Machine-learning estimates, not calculations

[ML-estimated HSE06] cubic Y2O3 (Ia-3), 1NN complex of a single Al atom replacing Y with substitutional Nb on the Y site (remark: shallow levels aren't counted): charge transition level (+1/0) below the conduction band minimum = 1.47 eV
[ML-HSE06] wurtzite AlN, complex of gallium substituting for nitrogen and sodium on the aluminum site (remark: shallow levels aren't counted): depth of the +2/0 level below the CBM = 3.62 eV
[estimated HSE06] monoclinic Ga2O3, Na on the Ga sublattice with a single S atom replacing O as its nearest neighbour (remark: shallow levels aren't counted): charge transition level (+2/0) below the conduction band minimum = 2.07 eV
[ML-estimated HSE06] germanium, F on Ge's site next to Zr on Ge's site (remark: shallow levels aren't counted): transition level below conduction band (0/-1) = 0.27 eV
[ML-predicted HSE06] HfZrO4 (Pc), P_O-Cu_i pair, an ordered alloy (remark: shallow levels aren't counted): transition level below conduction band (+4/+2) = 3.28 eV